According to ML-r²SCAN+rVV10 with HSE06 band edges, WO3(001) [P4/nmm] with an Al(110) [Fm-3m] overlayer (remark: this method failed a lab check) has an electron Schottky barrier of -0.90 eV.
According to ML-r²SCAN+rVV10 with HSE06 band edges, I4/mcm TlInSe2(100) on P21/c SrBiO3(011) has an E_v(film) - E_v(substrate) of -0.14 eV.
At the ML-r²SCAN level, ErAu on GaSb(110) shows an energy per unit interface area of 0.01 J m⁻².
At the ML model of the study of a defect (r²SCAN+rVV10, against HSE06's band edges) level, Al_Si in CdIn2SiAs4 in I-42m (remark: further charges may be stable) shows a defect formation energy at mid-gap under the most favorable growth conditions of 0.28 eV.
According to ML-r²SCAN+U+rVV10, CoC2F4·2H2O in C2/c has an estimated band gap E_g of 3.78 eV.
At the ML-GW (G0W0 from r²SCAN) level, LuIrS2 in P3m1 shows an estimated band gap E_g of 0.85 eV.
According to ML-r²SCAN+U and HSE06, Sr6LaY2Mo3O18 in C2/m has an ε_∞ of 4.49.
According to ML-r²SCAN+rVV10, Hg2CdS3 in Cc has a hole mass of 0.85 m_e.
At the ML-r²SCAN level, Pd3AgS in Pma2 shows a shear modulus of 28.3 GPa.
According to ML-r²SCAN with HSE06 band edges, InP(001) covered by CaAl2 (remark: this method failed a lab check) has an electron Schottky barrier of 0.00 eV.
At the ML model of a dielectric-dependent hybrid + SOC level, the Pb0.5Ca0.5SnO3–Ba0.5Pb0.5Zr0.75Hf0.25O3 heterointerface grown on SrZr0.5Ti0.5O3(001) (remark: this method failed a lab check) shows an E_c(second layer) - E_c(first layer) of 0.66 eV.
According to ML-r²SCAN+rVV10 with HSE06 band edges, BiNbO4(100) [Pnna] deposited on CdZnTe2(100) [P-4m2] [zincblende (110)] has an E_v(film) - E_v(substrate) of -2.68 eV.